These notes report only estimates from a machine-learned model of what the named methods would give, not calculations or measurements. Some random noise has been added.

[ML-predicted HSE06] The defect binding energy (pair and separate parts all uncharged, positive means bound) for the first-neighbour pair formed by an extra Pd atom between lattice sites and Fe occupying one Ge site in Ge is 1.4 eV.
ML-predicted HSE06 puts the binding energy for a complex of a single Co interstitial and Cl on a host lattice site at nearest-neighbour separation in Si (remark: all defects neutral) at 1.9 eV.
When O occupying one Si site paired with a substitutional Nb atom at nearest-neighbour distance in Si (remark: all defects neutral) is treated with ML-predicted HSE06, the pair binding energy is about 2.65 eV.
Based on ML-predicted HSE06, the defect binding energy (pair and separate parts all uncharged, positive means bound) for a defect pair in SiGe, ordered as zinc blende (the real alloy is random) with one Cr atom in place of a host Ge atom next to a single Ta interstitial is estimated at about 2.83 eV.
Note that the ML-predicted HSE06 pair binding energy for W at an interstitial site with the Mn_Si substitutional defect as its nearest neighbour in Si (remark: all defects neutral) is 2.2 eV.
For the nearest-neighbour configuration of Pt on the Ge sublattice and substitutional Fe on the Ge site in germanium, we find the ML-predicted HSE06 pair dissociation energy (energy needed to split the neutral pair into isolated neutral defects) to be 0.65 eV.
ML-predicted HSE06 puts the pair binding energy (neutral charge states, negative if unbound) for Si (Fd-3m) containing a substitutional Cd atom and Cu substituting for Si as nearest neighbours at 1.1 eV.
Q: What is the ML-predicted HSE06 defect-pair binding energy for a single Co interstitial immediately neighbouring F on a host lattice site in Ge (remark: all defects neutral)? A: 1.9 eV.
With ML-predicted HSE06, the incremental interstitial binding energy for an extra Co atom between lattice sites added to a dopant-vacancy complex of composition Zn3V in germanium (remark: all defects neutral) is about 1.79 eV.
